{"compound": "Rb₃BrCl₂", "space_group": "I422", "method": "ML-r2SCAN+rVV10 shifted to the HSE06 gap", "c-axis refractive index at 589 nm": 1.58}
{"compound": "LiY(CSe₂)₂", "space_group": "Pbcn", "method": "ML-r2SCAN shifted to the HSE06 gap", "c-axis refractive index at 589 nm": 2.52}
{"compound": "HClO2", "space_group": "P42/ncm", "method": "ML-r2SCAN+rVV10 shifted to the HSE06 gap", "c-axis refractive index at 589 nm": 1.71}
{"compound": "YTaVCu₄O₁₀", "space_group": "P1", "method": "ML-r2SCAN+U shifted to the HSE06 gap", "c-axis refractive index at 589 nm": 2.44}
{"compound": "Fr₂RbNiF₆", "space_group": "I4/mmm", "method": "ML-r2SCAN+U shifted to the HSE06 gap", "c-axis refractive index at 589 nm": 1.58}
{"compound": "Na20CdCu3F28", "space_group": "P-31m", "method": "ML-r2SCAN shifted to the HSE06 gap", "c-axis refractive index at 589 nm": 1.37}
{"compound": "Ba₃Fe₂PtO₈", "space_group": "P3̄m1", "method": "ML-r2SCAN+U shifted to the HSE06 gap", "c-axis refractive index at 589 nm": 2.28}
{"compound": "Na₂AsSe₂S", "space_group": "C2/m", "method": "ML-r2SCAN+rVV10 shifted to the HSE06 gap", "c-axis refractive index at 589 nm": 2.49}
{"compound": "Mg₆NiCdO₈", "space_group": "P4/mmm", "method": "ML-r2SCAN+U shifted to the HSE06 gap", "c-axis refractive index at 589 nm": 1.86}
{"compound": "Mg₂SnSiP₄", "space_group": "P1", "method": "ML-r2SCAN+rVV10 shifted to the HSE06 gap", "c-axis refractive index at 589 nm": 3.15}
{"compound": "Rb₃WN₃", "space_group": "Cmcm", "method": "ML-r2SCAN shifted to the HSE06 gap", "c-axis refractive index at 589 nm": 2.29}
{"compound": "KGeSbTe₃", "space_group": "Cmcm", "method": "ML-r2SCAN+rVV10 shifted to the HSE06 gap", "c-axis refractive index at 589 nm": 4.83}
{"compound": "K₃SiF₇", "space_group": "Cm", "method": "ML-r2SCAN shifted to the HSE06 gap", "c-axis refractive index at 589 nm": 1.37}
{"compound": "ZnGa₂TiN₄", "space_group": "I4̄2m", "method": "ML-r2SCAN+rVV10 shifted to the HSE06 gap", "c-axis refractive index at 589 nm": 2.54}
{"compound": "InAsO4", "space_group": "Cmcm", "method": "ML-r2SCAN shifted to the HSE06 gap", "c-axis refractive index at 589 nm": 1.86}
{"compound": "KTbHgS₃", "space_group": "Cmcm", "method": "ML-r2SCAN+rVV10 shifted to the HSE06 gap", "c-axis refractive index at 589 nm": 2.56}
{"compound": "K₃NaSe₂O₈", "space_group": "P3̄m1", "method": "ML-r2SCAN shifted to the HSE06 gap", "c-axis refractive index at 589 nm": 1.62}
{"compound": "Fr₂Rb₅O₂Br₃", "space_group": "I4/mmm", "method": "ML-r2SCAN+rVV10 shifted to the HSE06 gap", "c-axis refractive index at 589 nm": 1.80}
{"compound": "Cs₂PbBr₄Cl₂", "space_group": "I4/mmm", "method": "ML-r2SCAN+rVV10 shifted to the HSE06 gap", "c-axis refractive index at 589 nm": 2.16}
{"compound": "Na₃LuF₆", "space_group": "R3", "method": "ML-r2SCAN shifted to the HSE06 gap", "c-axis refractive index at 589 nm": 1.38}
{"compound": "C2H8P2O3", "space_group": "Pna21", "method": "ML-r2SCAN+rVV10 shifted to the HSE06 gap", "c-axis refractive index at 589 nm": 1.61}
{"compound": "Zn₂PtO₄", "space_group": "P1", "method": "ML-r2SCAN+U shifted to the HSE06 gap", "c-axis refractive index at 589 nm": 2.36}
{"compound": "Sc₂GeSe₄", "space_group": "Cmcm", "method": "ML-r2SCAN shifted to the HSE06 gap", "c-axis refractive index at 589 nm": 4.03}
{"compound": "Sr₂CoF₆", "space_group": "P2₁/c", "method": "ML-r2SCAN+U shifted to the HSE06 gap", "c-axis refractive index at 589 nm": 1.48}